Estimates for ideal, clean interfaces

crystal, theory, remark, result
P6/mmm HfB2(10-11) on Pm-3m TbHg(111), surrogate r²SCAN+rVV10, -, work of separation per unit area 2.86 J/m2
1T'-MoTe₂ (001)/hexagonal LaSeF (0001), surrogate r²SCAN+rVV10, this method failed a lab check: work of separation, work of separation per unit area 0.39 J/m2
fcc Cu (111)/cubic TmMg (100), surrogate r²SCAN+rVV10, -, work of separation per unit area 2.88 J/m2
hexagonal Mg (101̄0)/γ-AgI (111)A, surrogate r²SCAN+rVV10, this method failed a lab check: work of separation, work of separation per unit area 0.81 J/m2
CsCl-type NdCd (110)/L10 MnPt (110), surrogate r²SCAN+rVV10, -, work of separation per unit area 2.88 J/m2
I4/mmm TaNi2(110) on P63/mmc Hf2S(0001), surrogate r²SCAN+rVV10, -, work of separation per unit area 4.36 J/m2
I41/amd ZrSiO4(100) on Fm-3m KBr(110), surrogate r²SCAN+rVV10, -, work of separation per unit area 0.41 J/m2
Ta (110) coating on TaB (111), surrogate r²SCAN+rVV10, "this method has passed no lab check, and failed one on pairs that react", interface separation energy 5.17 J/m2
AgMg (110) coating on MgWO₄ (010), surrogate r²SCAN+rVV10, this method failed a lab check: a work of adhesion's change between two substrates, interface separation energy 0.7 J/m2
Fd-3m LaNi2(100) on Fm-3m ScB12(110), surrogate r²SCAN+rVV10, -, work of separation per unit area 3.76 J/m2
hexagonal Ti (101̄1)/tetragonal Ni₃P (110), surrogate r²SCAN+rVV10, -, work of separation per unit area 4.25 J/m2
tetragonal Mn₂Au (103)/rock-salt KH (100), surrogate r²SCAN+rVV10, this method failed a lab check: work of separation, work of separation per unit area 0.73 J/m2
Pmn21 Cu2CdGeS4(010) on R-3 SbI3(0001), surrogate r²SCAN+rVV10, -, work of separation per unit area 0.25 J/m2
Pm-3m PdCu3(111) on P-3m1 ZrTe2(0001), surrogate r²SCAN+rVV10, -, work of separation per unit area 1.22 J/m2
orthorhombic GaO₂H (100)/rhombohedral Ba₃Nb₂O₈ (011̄2), surrogate r²SCAN+rVV10, -, work of separation per unit area 0.69 J/m2
orthorhombic TiSi (001)/orthorhombic Cu₂GeTe₃ (101), surrogate r²SCAN+rVV10, -, work of separation per unit area 1.72 J/m2
P42/mnm IrO2(101) on Cmcm YSi(001), surrogate r²SCAN+rVV10, -, work of separation per unit area 3.43 J/m2
hexagonal PtSn (101̄1)/bcc V (110), surrogate r²SCAN+rVV10, -, work of separation per unit area 3.69 J/m2
tetragonal CrO₂ (110)/tetragonal Ba₂CaWO₆ (001), surrogate r²SCAN+rVV10, this method failed a lab check: work of separation, work of separation per unit area 1.78 J/m2
cubic SnF₃ (110)/cubic InP (110), surrogate r²SCAN+rVV10, -, work of separation per unit area 0.42 J/m2
cubic TmAu (100)/cubic ZrIr₃ (100), surrogate r²SCAN+rVV10, -, work of separation per unit area 4.49 J/m2
Pm-3m HoTl(111) on Fm-3m SnTe(111), surrogate r²SCAN+rVV10, this method failed a lab check: work of separation, work of separation per unit area 1.9 J/m2
I-42d CuInSe2(110) on F-43m BeS(110), surrogate r²SCAN+rVV10, -, work of separation per unit area 0.23 J/m2
NiAs-type RhTe (101̄1)/hexagonal BaAgP (0001), surrogate r²SCAN+rVV10, this method failed a lab check: work of separation, work of separation per unit area 1.16 J/m2